* TmSiBO$_{5}$ [P3$_{1}$21, #152]: ML-DFT-r2SCAN (remark: 4f levels left out) predicted direct band gap 6.13 eV
* Mo$_{2}$CrN$_{6}$ [I4/mcm, #140]: ML-DFT-r2SCAN largest local moment 1.17 μB
* KCuS [Pnma], N on S's site: ML-r²SCAN+rVV10 with HSE06 band edges (remark: further charges may be stable) E$_{c}$ − ε(1+/0) 2.75 eV
* GeCoBi [Pnma, #62]: ML-DFT-r2SCAN C$_{abs}$/V of a small sphere in water (700–1350 nm) 3.99 μm²/μm³
* Co4Mn3CrS8 [P-4]: ML-DFT-r2SCAN lower limit of lattice thermal conductivity 0.734 W m⁻¹ K⁻¹
* GaPd$_{2}$Mg [I4/mmm, #139]: ML-DFT-r2SCAN Fermi-level DOS including spin-orbit effects 0.331 per eV per atom
* PtHo$_{2}$ [Pnma, #62]: ML-DFT-r2SCAN root-mean-square Fermi velocity 2.67 ×10⁵ m/s
* Ga$_{3}$Pt$_{2}$Ag$_{6}$ [R$\bar{3}$m, #166]: ML-DFT-r2SCAN best-axis ρλ 10.9 ×10⁻¹⁶ Ω m²
* PCrO$_{3}$ [P2$_{1}$/m, #11]: ML-DFT-r2SCAN predicted direct band gap 1.65 eV
* MnSm$_{4}$OS$_{6}$ [P6$_{3}$mc, #186]: ML-DFT-r2SCAN ZPE 35.4 meV/atom
* W$_{9}$Sc$_{7}$O$_{24}$ [P1, #1]: ML-r²SCAN+U hydrostatic pressure coefficient of the energy gap -6 meV/GPa
* ordered Cd$_{0.5}$Zn$_{0.5}$GeP$_{2}$ [I$\bar{4}$, #82]: ML-DFT-HSE06 refractive index 3.14
* SnPt$_{2}$Mg$_{8}$ [C2/m, #12]: ML-DFT-r2SCAN ρ 5.32 g/cc
* CaCuAl2Ge [I4mm]: ML-DFT-r2SCAN C$_{abs}$/V of a small sphere in water (700–1350 nm) 5.63 μm²/μm³
* Si$_{4}$AsTe$_{3}$ [P4/mmm, #123]: ML-r²SCAN+rVV10 imaginary dielectric function ε$_{2}$(633 nm) 37.5
* tetragonal thorium oxysulfide (001)/tetragonal copper cadmium tin sulfide (001) stack: ML-r²SCAN+rVV10 interface dipole potential 0.09 eV
* Al$_{2}$SrLi [Cmcm, #63]: ML-r²SCAN+rVV10 stiffness coefficient c$_{12}$ 15 GPa
* MnZnP$_{2}$O$_{8}$ [C2, #5]: ML-DFT-HSE06 predicted band gap with SOC 2.88 eV
* MgBi$_{2}$S$_{4}$ [C2/m, #12]: ML-r²SCAN+rVV10 hydrostatic pressure coefficient of the energy gap -62 meV/GPa
* Ga$_{3}$FeSn$_{8}$ [P4/mmm, #123]: ML-DFT-r2SCAN Young's modulus 45.8 GPa
* Zr$_{8}$O$_{5}$ [R$\bar{3}$m, #166]: ML-DFT-r2SCAN isochoric specific heat capacity (298 K) 0.346 J g⁻¹ K⁻¹
* Ti4AgC3 [P63/mmc]: ML-DFT-r2SCAN stiffness coefficient c$_{11}$ 386 GPa
* V$_{3}$Sr$_{5}$O$_{12}$F [P6$_{3}$/m, #176]: ML-DFT-r2SCAN electronic contribution to the polarizability 33.2 Å³ per formula unit
* WLaGe$_{3}$ [P6$_{3}$/mmc, #194], neutral Va$_{\mathrm{La}}$ center, μ_La at the La-rich limit: ML-DFT-r2SCAN ΔE$_{f}$ without atomic relaxation 3.87 eV